Rough figures, taken from calculations and perturbed at random

When Ge on the Ga site next to Zn replacing a Ga atom in wurtzite GaN is calculated with approximate HSE06, the binding energy (positive if they attract) (between neutral defects) is 3.58 eV.

When the first-neighbour pair formed by substitutional N on the O site and a single Sc atom replacing Hf in HfZrO4 (Pc) (an ordered alloy) is calculated with approximate HSE06, the neutral complex dissociation energy is 1.29 eV.

When a complex of substitutional C on the Ge site and a single In atom replacing Ge at nearest-neighbour separation in diamond-cubic Ge (Fd-3m) is calculated with approximate HSE06, the binding energy of the pair in charge state -1 is 0.62 eV.

When a complex of one N atom in place of a host O atom and Sc occupying one Zr site at nearest-neighbour separation in monoclinic ZrO2 is calculated with approximate HSE06 (remark: N_O–Sc_Zr(0) is lower with its parts further apart), the binding energy of the neutral pair is 1.79 eV.

When In on Ga's site next to Li on Ga's site in monoclinic Ga2O3 is calculated with approximate HSE06 (remark: the host may rearrange around In_Ga–Li_Ga(+2)), the binding energy of the complex formed via In_Ga(0) + Li_Ga(+1) + h⁺ → In_Ga–Li_Ga(+2) is 0.37 eV.

When the Cl_O-Cl_O complex in cuprite Cu2O is calculated with approximate HSE06 (remark: the host may rearrange around Cl_O(-1)), the binding energy associated with Cl_O(-1) + Cl_O(-1) → Cl_O–Cl_O(-2) is 0.97 eV.

We ran approximate HSE06 on an interstitial Cu atom and substitutional C on the O site side by side in m-HfO2 (remark: the host may rearrange around C_O–Cu_i(-3); a level of C_O–Cu_i may be missing) and found that its association energy for C_O(-2) + Cu_i(-1) → C_O–Cu_i(-3) is 0.31 eV.

We ran approximate HSE06 on B on the Si sublattice next to interstitial Na in c-Si and found that its pair binding energy for a Fermi level at the valence band's top is 0.36 eV.

We ran approximate HSE06 on a nearest-neighbor pair of germanium replacing a silicon atom and aluminum substituting for silicon in beta-Si3N4 (P63/m) (remark: Al_Si–Ge_Si(-3) has rearranged away from the named sites; some electrons of Al_Si–Ge_Si(-3) may be the host's own) and found that its binding energy when E_F lies at the conduction band's bottom is -0.46 eV.

We ran approximate HSE06 on the F_O-O_i complex in cubic Y2O3 (Ia-3) (remark: the host may rearrange around F_O–O_i(0)) and found that its neutral-state association energy is 3.12 eV.

We ran approximate HSE06 on a nearest-neighbor pair of interstitial H and a B_C substitution in 3C-SiC and found that its pair binding energy for a Fermi level at mid-gap is 1.69 eV.

When the Li_Zn substitutional defect with a single Al atom replacing Ga as its nearest neighbour in InGaZnO4 (P2/m) (an ordered alloy) is calculated with approximate HSE06, the binding energy (positive if they attract) (Al_Ga(0) + Li_Zn(0) → Al_Ga–Li_Zn(0)) is -0.62 eV.

We ran approximate HSE06 on a nearest-neighbor pair of substitutional oxygen on the nitrogen sublattice and hafnium at an aluminum site in wurtzite AlN (P63mc) and found that its defect-pair binding energy for Hf_Al(-1) + O_N(-1) → Hf_Al–O_N(-2) is 1.57 eV.

When the Zn monovacancy with Cl occupying one O site as its nearest neighbour in wurtzite ZnO (P63mc) is calculated with approximate HSE06, the binding energy (positive if they attract) (between neutral defects) is 3.5 eV.

When a complex of Cu replacing a Ga atom and Se at an As site in zinc-blende GaAs is calculated with approximate HSE06, the binding energy (positive if they attract) (Cu_Ga(-1) + Se_As(+1) → Cu_Ga–Se_As(0)) is 0.43 eV.

When a complex of a F_O substitution and substitutional Si on the Ge sublattice in rutile GeO2 is calculated with approximate HSE06, the E_B (neutral) is 0.29 eV.